Machine-learning estimates, not calculations

At the ML-estimated r2SCAN+rVV10 level, Ta-ended TaN(0001) (ε-TaN type) covered by Zr(0001) (remark: this method has passed no lab check, and failed one on pairs that react) shows an ideal work of separation of 4.74 J/m². At the ML-estimated r2SCAN+rVV10 level, TiSi2(111) (C54 type) covered by Re(0001) (remark: this method has passed no lab check, and failed one on pairs that react) shows an ideal work of separation of 3.91 J/m². At the ML-estimated r2SCAN+rVV10 level, aluminium diboride-type ScB2(10−11) covered by Au(111) (remark: this method has passed no lab check, and failed one on pairs that react) shows an ideal work of separation of 2.69 J/m². According to ML-estimated r2SCAN+rVV10, monoclinic Pd7Se2(10-1) grown on face-centered cubic Au(111) has an ideal work of separation of 2.18 J/m². At the ML-estimated r2SCAN+rVV10 level, Pmn21 Cu2MgSiSe4(110) on Fm-3m CaO(100) shows an ideal work of separation of 0.59 J/m². According to ML-estimated r2SCAN+rVV10, L12 NbRh3(100) grown on cubic TaN(100) has an ideal work of separation of 3.79 J/m². At the ML-estimated r2SCAN+rVV10 level, orthorhombic ZrPtGe(100) grown on cubic ScPd3(110) shows an ideal work of separation of 3.9 J/m². At the ML-estimated r2SCAN+rVV10 level, hexagonal NiAs(10-11) grown on hexagonal WC(10-11) shows an ideal work of separation of 3.49 J/m².